Estimated by a model fitted to DFT

According to surrogate r2SCAN meta-GGA, the Li–vacancy pair moving on the Ti sublattice in rock-salt TiN (Fm-3m, no. 225) has a migration barrier of 3.15 eV.